Surrogate-model predictions

## fcc Cu, C(Cu) diffusing via V(Cu)
estimated r2SCAN results
rate-limiting migration barrier: 0.86 eV